Estimates, from a fitted model

ML-estimated bandgap [eV]
Na2PRu2S4: 1.80
K1.02Rb0.98PtBr6: 1.72
RbDy2AsSe7: 1.61
monoclinic Ag2S4SiCd0.1Zn0.9 [Pc]: 3.12
NaAl3P2S10: 3.43
NaI0.9Br0.1: 5.57
Eu3Ho4S9: 1.76
Cr3AgSe5: 0.75
La1.7Ba1.3Cu3O7.1: 1.76
monoclinic TiNb1.8V0.2Se4 [C2/m]: 0.06
Sr3In2Cl2O5: 3.67
NaAuI2.8F1.2: 1.48
CaGe2O7Sr2: 5.23
ScV2BiO8: 2.50
Cs2SnI4.94Cl1.06: 1.51
Sm2Zr1.6Hf0.4S7: 1.52
TmHoTeSO: 1.86
SrLiPSe4: 2.59
Na5AgSn2S7: 2.53
RbMg0.04Cu0.96F3: 3.25
cubic CsNa1.71K0.29P [Fm-3m]: 1.14
AgGa2RbSe4: 1.87
HoCuSeF: 2.38
RbAg5(PSe4)2: 1.81
Al0.918B0.102In1.96Ga1.02P4: 2.13
In0.99Cd0.01Sb0.99Se0.01: 0.27
LaBiMo2O9: 3.01
CdLiTm3S5.64Se0.36: 2.69
SrMg2Bi2: 0.44
Na2HgS2: 2.53
Ca2Rb2IrF10: 2.53
Tl2Ge(SbSe3)2: 1.10